# Predictions of a model fitted to DFT

When double perovskite Ca2AlNbO6 is calculated with ML-r²SCAN (remark: without LO-TO splitting), the highest Γ-point phonon frequency is 831 cm⁻¹.

We ran ML-r²SCAN on Ta3CSb (Cmcm) (remark: without LO-TO splitting) and found that its highest Γ-point phonon frequency is 689 cm⁻¹.

When Mg2I3BrO12 (P21) is calculated with ML-r²SCAN (remark: without LO-TO splitting), the highest Γ-point phonon frequency is 858 cm⁻¹.

When ordered IrSb1.5P0.5 (Pm) is calculated with ML-r²SCAN (remark: without LO-TO splitting), the highest Γ-point phonon frequency is 370 cm⁻¹.

We ran ML-r2SCANh on YLuNb2O8 (Cmc21) (remark: without LO-TO splitting) and found that its highest Γ-point phonon frequency is 849 cm⁻¹.

When PbB4O7 (Pmn21) is calculated with ML-r²SCAN (remark: without LO-TO splitting), the highest Γ-point phonon frequency is 1266 cm⁻¹.

When La3Sc2AlO9 (C2/c) is calculated with ML-PBE0 (remark: without LO-TO splitting), the highest Γ-point phonon frequency is 776 cm⁻¹.

We ran ML-HSE on Sr6Ta2O11 (P1) (remark: without LO-TO splitting) and found that its highest Γ-point phonon frequency is 793 cm⁻¹.

When BeCo4SnS9 (P21) is calculated with ML-r²SCAN (remark: without LO-TO splitting), the highest Γ-point phonon frequency is 542 cm⁻¹.

When Y5Bi5Ir3Rh2 (F-43m) is calculated with ML-r²SCAN (remark: without LO-TO splitting), the highest Γ-point phonon frequency is 184 cm⁻¹.

We ran ML-r2SCAN+U+rVV10 on TlOF (Cmcm) (remark: without LO-TO splitting) and found that its highest Γ-point phonon frequency is 571 cm⁻¹.

We ran ML-HSEsol on AlSc3C3 (R3c) (remark: without LO-TO splitting) and found that its highest Γ-point phonon frequency is 769 cm⁻¹.

We ran ML-r²SCAN on MnIr (P4/mmm) (remark: without LO-TO splitting) and found that its highest Γ-point phonon frequency is 234 cm⁻¹.

We ran ML-r²SCAN on Hf14ZrTaO32 (P1) (remark: without LO-TO splitting) and found that its highest Γ-point phonon frequency is 786 cm⁻¹.

When Mn2(PO4)Cl (Pna21) is calculated with ML-r2SCAN+U (remark: without LO-TO splitting), the highest Γ-point phonon frequency is 1117 cm⁻¹.

When Ca4SnGeSe8 (I-42m) is calculated with ML-r2SCAN+rVV10 (remark: without LO-TO splitting), the highest Γ-point phonon frequency is 297 cm⁻¹.